Estimated by a model fitted to DFT

Q: What does surrogate r²SCAN+rVV10 give for iridium(100) grown on CdZnTe2(100) [zincblende (110)] (remark: this method failed a lab check: work of separation)?
A: The work of separation (WoS) is 2.3 J m-2.

Task: estimate the surrogate r²SCAN+rVV10 result for FeAl3Si2(100) grown on cesium azide (112) (remark: this method failed a lab check: work of separation).
Answer: work of separation (WoS) 0.61 J m-2

Task: estimate the surrogate r²SCAN+rVV10 result for gallium phosphate (10-12) grown on strontium chloride (110).
Answer: work of separation (WoS) 1.18 J m-2

Task: estimate the surrogate r²SCAN+rVV10 result for R-3m Sr2NI(0001) on Cmcm La3TaO7(110).
Answer: work of separation (WoS) 0.55 J m-2

Task: estimate the surrogate r²SCAN+rVV10 result for R-3m PdCoO2(0001) on F-43m Li2AgSb(110) (remark: this method failed a lab check: work of separation).
Answer: work of separation (WoS) 3.07 J m-2

Q: What does surrogate r²SCAN+rVV10 give for BaNbO3(100) grown on hexagonal carbon(0001)?
A: The work of separation (WoS) is 0.96 J m-2.

Task: estimate the surrogate r²SCAN+rVV10 result for YGe3(021) grown on indium monotelluride (111).
Answer: work of separation (WoS) 0.98 J m-2

Task: estimate the surrogate r²SCAN+rVV10 result for P6422 TaSi2(10-10) on F-43m InP(110) (remark: this method failed a lab check: work of separation).
Answer: work of separation (WoS) 1.86 J m-2

Q: What does surrogate r²SCAN+rVV10 give for ruthenium aluminide (100) grown on ruthenium(0001)?
A: The work of separation (WoS) is 5.13 J m-2.

Q: What does surrogate r²SCAN+rVV10 give for Pd7Se2(001) grown on YbIn(100)?
A: The work of separation (WoS) is 3.28 J m-2.

Task: estimate the surrogate r²SCAN+rVV10 result for P6/mmm YSi2(10-10) on R-3m NaHoS2(0001) (remark: this method failed a lab check: work of separation).
Answer: work of separation (WoS) 0.32 J m-2

Task: estimate the surrogate r²SCAN+rVV10 result for copper(111) grown on KNdS2(10-14) (remark: this method failed a lab check: work of separation).
Answer: work of separation (WoS) 0.91 J m-2

Q: What does surrogate r²SCAN+rVV10 give for BST50(100) [perovskite (110)] grown on silicon disulfide (010)?
A: The work of separation (WoS) is 0.31 J m-2.

Q: What does surrogate r²SCAN+rVV10 give for Pm-3m VRh3(100) on Pnma SrRuO3(010)?
A: The work of separation (WoS) is 4.69 J m-2.

Q: What does surrogate r²SCAN+rVV10 give for trinickel phosphide (110) grown on bismuth(0001)?
A: The work of separation (WoS) is 0.96 J m-2.

Task: estimate the surrogate r²SCAN+rVV10 result for hafnium monosilicide (001) grown on AlB2-type yttrium disilicide (10-11).
Answer: work of separation (WoS) 2.04 J m-2

Task: estimate the surrogate r²SCAN+rVV10 result for R-3c InF3(11-20) on P42/mnm SnO2(110).
Answer: work of separation (WoS) 1.59 J m-2

Q: What does surrogate r²SCAN+rVV10 give for YGa2(11-20) grown on copper dialuminide (110)?
A: The work of separation (WoS) is 2.3 J m-2.

Task: estimate the surrogate r²SCAN+rVV10 result for I41/a CaWO4(101) on C2/c LaNbO4(110).
Answer: work of separation (WoS) 2.1 J m-2

Q: What does surrogate r²SCAN+rVV10 give for PdCoO2(01-12) grown on tantalum hemicarbide (01-11)?
A: The work of separation (WoS) is 3.17 J m-2.

Q: What does surrogate r²SCAN+rVV10 give for YbPd(110) grown on Nb2B3(010)?
A: The work of separation (WoS) is 2.61 J m-2.

Q: What does surrogate r²SCAN+rVV10 give for bcc tungsten(100) grown on aluminum(110)?
A: The work of separation (WoS) is 4.95 J m-2.

Q: What does surrogate r²SCAN+rVV10 give for Pd4Se(100) grown on copper gallium sulfide (101) (remark: this method failed a lab check: work of separation)?
A: The work of separation (WoS) is 1.9 J m-2.

Task: estimate the surrogate r²SCAN+rVV10 result for YPt2(110) grown on zirconium diboride (0001).
Answer: work of separation (WoS) 4.32 J m-2